Calculated results with some random noise added

1. ZnSe, Cl–H defect pair (Cl_Se–H_i): approximate HSE06 E_b (energy released on pairing) for E_F = E_v + E_g/2 0.11 eV
2. monoclinic HfO2 in P21/c, Si–F defect pair (Si_Hf–F_i): approximate HSE06 (remark: the host may rearrange around Si_Hf–F_i(0); Si_Hf–F_i can rearrange into a lower defect; the host may rearrange around F_i(0); F_i can rearrange into a lower defect) E_b (energy released on pairing) for neutral pair from neutral constituents 1.41 eV
3. α-quartz SiO2 in P3221, Ga–Ge defect pair (Ga_Si–Ge_Si): approximate HSE06 E_b (energy released on pairing) for neutral pair from neutral constituents -0.33 eV
4. Cu2O in Pn-3m, vacancy–vacancy defect pair (V_O–V_O): approximate HSE06 E_b (energy released on pairing) for neutral pair from neutral constituents 0.29 eV